PtPd<sub>3</sub>Ir<sub>2</sub>In<sub>3</sub>Ca<sub>3</sub> in Cm
functional: ML-r2SCAN meta-GGA
heat of formation: -0.61 eV atom⁻¹

SnTl<sub>2</sub>TeS<sub>2</sub> in Pnma
functional: ML-r2SCAN+rVV10
elastic shear modulus: 9.0 GPa

Ga<sub>7</sub>V<sub>3</sub>Ge<sub>2</sub>C<sub>2</sub> in P-3m1, (10-10) slab
functional: ML-r2SCAN meta-GGA
NH<sub>3</sub> adsorption energy using the regularized-restored SCAN (r²SCAN) functional: -0.89 eV

LiCs2MnCl6 in I4/m
functional: ML-r2SCAN+U+rVV10
conduction-band effective mass: 3.1 m0

Cu<sub>2</sub>Sr<sub>5</sub> in C2/c, (111) slab
functional: ML-r2SCAN meta-GGA
surface energy γ: 0.45 J/m2

Ti<sub>3</sub>Dy<sub>2</sub>Si<sub>4</sub> in P4<sub>1</sub>2<sub>1</sub>2, (100) slab
functional: ML-r2SCAN meta-GGA
surface energy γ: 1.82 J/m2

RhNi<sub>2</sub>Co<sub>9</sub>Fe<sub>24</sub> in R3m, (01-11) slab
functional: ML-r2SCAN meta-GGA
vacuum work function: 4.29 eV

Ti<sub>3</sub>O<sub>3</sub>N<sub>2</sub> in Cmcm
functional: ML-r2SCAN meta-GGA
remark: without LO-TO splitting
highest Γ-point phonon frequency: 790 cm⁻¹

TeO<sub>2</sub>-Al<sub>2</sub>O<sub>3</sub> glass (molar ratio 72.6:27.4)
functional: ML-r2SCAN meta-GGA
remark: a learned potential made the glass
predicted E<sub>gap</sub> (incl. tail states): 2.64 eV

Rh<sub>2</sub>Mg<sub>3</sub> in P4<sub>1</sub>32, (100) slab
functional: ML-r2SCAN meta-GGA
vacuum work function: 3.86 eV

WN on CdS(0001)
functional: ML-r2SCAN with HSE06 band edges
remark: this method failed a lab check
n-type Schottky barrier height: 0.05 eV

SiO<sub>2</sub>-GeO<sub>2</sub>-B<sub>2</sub>O<sub>3</sub> glass (molar ratio 55.4:31.6:13)
functional: ML-r2SCAN meta-GGA
remark: a learned potential made the glass
static relative permittivity ε<sub>r</sub>: 4.20